A fitted model's guesses for possibly hypothetical materials (not simulated directly):

Ti3V3As2Si (#189); ML-r2SCAN meta-GGA; CIELAB lightness L* 79
Ba2Pd6Si (C2/m); ML-r2SCAN meta-GGA; CIELAB lightness L* 75
SrLaAg2Ge2 (P-3m1); ML-r2SCAN meta-GGA; CIELAB lightness L* 74
InGaF (P422); ML-r2SCAN meta-GGA; CIELAB lightness L* 82